crystal, space group, theory, average electron effective mass [mₑ]
CaMg2O4V, "R-3m, no. 166", ML-r2SCAN+U, 0.57